Estimated by a model fitted to DFT

Calculations on a film of PrHg (110) [Pm3̄m] on MgAu (111) [Pm3̄m] with ML-predicted r2SCAN+rVV10 yield a work of separation of 1.94 J m⁻².

Calculations on a film of NiAl (110) [Pm3̄m] on Rb₂PtS₂ (001) [Immm] with ML-predicted r2SCAN+rVV10 (remark: this method failed a lab check: work of separation) yield a work of separation of 0.47 J m⁻².

With ML-predicted r2SCAN+rVV10, we obtain for a film of YRh₂ (111) [Fd3̄m] on Fe₃C (010) [Pnma] a work of separation of 3.51 J m⁻².

Calculations on Fd-3m C(100) on Pnma GeS(100) with ML-predicted r2SCAN+rVV10 yield a work of separation of 2.71 J m⁻².